Surrogate-model predictions

Pnma NiSi(011) on Fm-3m CaS(100) / surrogate r²SCAN+rVV10 (remark: this method failed a lab check: work of separation) / work of separation: 0.91 J/m²
WP<sub>2</sub>(010) covered by W<sub>5</sub>Si<sub>3</sub>(100) / surrogate r²SCAN+rVV10 / work of separation: 2.38 J/m²